Surrogate-model predictions

* orthorhombic AuSn₄ (001)/hexagonal C (0001) stack: ML-r2SCAN+rVV10 work of separation W_sep 0.34 J m-2
* Im-3m W(110) on Fd-3m LuIr2(111): ML-r2SCAN+rVV10 work of separation W_sep 5.42 J m-2
* Fm-3m Cu(111) on P-62m Pt2Ge(10-11): ML-r2SCAN+rVV10 work of separation W_sep 3.04 J m-2
* Cmc21 Sr2Nb2O7(010) on P213 ZrOS(100): ML-r2SCAN+rVV10 work of separation W_sep 1.66 J m-2